Machine-learning estimates for materials that may not exist

Crystal, Space group, Functional, Remark, Result
"BaₓCa₁₋ₓHfO₃ (x = 0.5)/KNbO₃, coherently strained to (001)-oriented SrTiO₃", -, an ML model of a dielectric-dependent hybrid+SOC, this method failed a lab check, electron barrier from Ba₀.₅Ca₀.₅HfO₃ into KNbO₃ -2.79 eV
RbAl₆O₂N₅, No. 115, ML-r2SCAN+rVV10, -, effective mass (holes) 1.89 mₑ